Machine-learning estimates, not calculations

compound  symmetry  case  functional  rate-limiting migration barrier [eV]
SiC  F-43m  Ta on interstitial sites with charge +2, 3C  ML-estimated HSE06  1.92